Rough figures, taken from calculations and perturbed at random

approximate HSE06 gives Si substituting for Hf and O at an interstitial site side by side in polar orthorhombic HfO2 (remark: some electrons of Si_Hf–O_i(-4) may be the host's own) a position of the -2/-4 level above the VBM of 5.1 eV.

approximate HSE06 predicts that the C-on-O substitution adjacent to a single Si atom replacing Zr in monoclinic ZrO2 (space group P21/c) has a E(+3/+2) − E_VBM of 2.77 eV.

approximate HSE06 predicts that the C_B-Si_B pair in bulk hexagonal BN has a location of ε(+1/0) above the valence band edge of 3.38 eV.

approximate HSE06 gives C on O's site next to F on O's site in α-Al2O3 (remark: C_O–F_O(-1) has rearranged away from the named sites) a transition level for 0/-1 relative to the VBM of 4.52 eV.

approximate HSE06 gives a complex of beryllium on the gallium site and a beryllium atom occupying a gallium site in β-Ga2O3 (space group C2/m) a ε(0/-1) referenced to the valence band edge of 1.05 eV.

approximate HSE06 gives the first-neighbour pair formed by the F-on-O substitution and F substituting for O in orthorhombic Si2N2O a thermodynamic +2/0 level above the valence band of 3.31 eV.

approximate HSE06 predicts that B at an Al site next to a N interstitial in wurtzite AlN (remark: the host may rearrange around B_Al–N_i(-3); B_Al–N_i(-3) may not be converged) has a transition level for -1/-3 relative to the VBM of 4.71 eV.

approximate HSE06 predicts that C on the N sublattice paired with the O interstitial at nearest-neighbour distance in β-Si3N4 (remark: the host may rearrange around C_N–O_i(-3)) has a -1/-3 charge-state transition energy above the VBM of 4.28 eV.

approximate HSE06 predicts that substitutional Y on the Hf site with the Y-on-Hf substitution as its nearest neighbour in hafnon (HfSiO4) has a transition level above valence band (0/-1) of 0.1 eV.

approximate HSE06 gives a Ga_As substitution in zinc-blende GaAs (space group F-43m) a transition level above valence band (0/-1) of -0.08 eV.

approximate HSE06 gives Ca at a La site in rhombohedral LaAlO3 a thermodynamic charge transition level (0/-1) from the valence band of 0.78 eV.

approximate HSE06 predicts that La substituting for Hf in HfZrO4 (space group Pc) (an ordered alloy) has a 0/-1 ionization level above the VBM of 1.01 eV.

approximate HSE06 gives the F_i-H_i pair in fluorite CaF2 a E(0/-2) − E_VBM of 6.88 eV.

approximate HSE06 gives the nearest-neighbour pair of F at a site normally held by S and an empty Mo lattice site in bulk 2H-MoS2 a ε(-1/-2) referenced to the valence band edge of 0.97 eV.

approximate HSE06 predicts that the C_Si-V_Si complex in Si-I has a +1/0 level, VBM-referenced of 0.15 eV.

approximate HSE06 gives aluminum in place of one scandium atom next to the oxygen vacancy in cubic Sc2O3 (space group Ia-3) a location of ε(0/-1) above the valence band edge of 5.61 eV.

approximate HSE06 predicts that a titanium atom occupying a magnesium site in B1 MgO has a thermodynamic charge transition level (+2/+1) from the valence band of 3.45 eV.

approximate HSE06 predicts that the 1NN complex of the V_Ga defect with Fe at a site normally held by Ga in wurtzite GaN has a transition level above valence band (-1/-2) of 1.69 eV.

approximate HSE06 gives scandium replacing a silicon atom next to a vacancy on the carbon site in 4H-SiC a thermodynamic 0/-1 level above the valence band of 2.09 eV.

approximate HSE06 predicts that a complex of Al replacing a Ge atom and a N atom occupying an O site in alpha-quartz GeO2 (space group P3121) (remark: Al_Ge–N_O(+2) has rearranged away from the named sites; the host may rearrange around Al_Ge–N_O(+2)) has a thermodynamic charge transition level (+2/+1) from the valence band of 1.38 eV.

approximate HSE06 predicts that a nearest-neighbor pair of Nb on the W site and N at a S site in 2H-WS2 has a -1/-2 charge-state transition energy above the VBM of 0.37 eV.

approximate HSE06 predicts that H at an interstitial site as a nearest neighbour of the O interstitial in zinc-blende SiGe (space group F-43m) (an ordered alloy) has a ε(+1/-1) above the valence band maximum of 0.69 eV.